Estimates, from a fitted model

# ML-estimated Debye temperature θ_D [kelvins]; ML-estimated enthalpy of formation [eV per atom]; ML-estimated melting point [K]; ML-estimated hardness [GPa]
ScGeAu2 = 176 -0.59 1305 2.27
NbCoSb = 342 -0.32 1763 6.4
PrH9N4 = 360 -0.45 658 2.29
EuAgPb = 174 -0.48 1160 1.59
Fe$_2$S$_2$PbO [Pmmn] = 240 -0.79 1321 2.21
CeHfTi = 175 -0.06 1418 1.90
V2BSn = 429 -0.39 1808 7.4
Pt$_{17}$S$_{15}$ = 243 -0.42 1568 4.86
CeOSb$_2$ = 231 -1.80 1639 3.50
SrMnSi3 = 399 -0.38 1355 7.3
Sn$_4$Ir$_2$O = 236 -0.59 1423 6.3
BaTi2As2 = 310 -1.05 1997 4.66
Sn$_4$Co$_2$O = 284 -0.44 1109 5.0
Al$_{1.01}$Co$_{0.495}$Cu$_{0.0148}$Ni$_{0.4802}$ = 536 -0.59 1655 5.9
LaSr0.4Ba0.6NiO4 [I4/mmm] = 368 -2.69 1792 7.2
Ta$_3$Mn = 303 -0.07 2300 9.2
La0.6Ho0.4 = 153 -0.06 1277 0.55
Ca$_5$MnSn$_3$ = 257 -0.62 1411 2.44
TiCoN = 679 -1.14 2035 11.3
SmMo$_6$S$_8$ = 337 -1.00 1690 4.92
GdP$_{12}$ = 358 -0.34 1010 4.74
PrNiAs$_3$ = 300 -0.83 1378 5.4
ZnOs$_3$B$_2$ = 418 -0.16 2073 12.2
Sr$_2$CuTe$_{0.54}$W$_{0.46}$O$_6$ = 396 -2.32 1794 7.5
LaCoSi$_3$ = 456 -0.66 1634 6.0
KMo2O6 = 294 -2.08 1011 3.91
Lu$_{0.9}$Fe$_6$Sn$_{5.7}$Pb$_{0.3}$ = 330 -0.14 1336 5.7
Yb0.9212Eu0.0188Fe4Sb12.07 = 286 -0.19 1147 4.16
Tl$_4$V$_{1.2}$As$_{0.8}$O$_7$ = 180 -1.51 905 1.75
Li$_{0.3}$Ta$_{0.2}$Nb$_{0.8}$S$_2$ = 317 -1.31 1586 4.75
NaC6 = 584 0.03 1647 12.4
SrPd$_{0.4}$Pt$_{0.6}$As = 236 -1.04 1484 3.21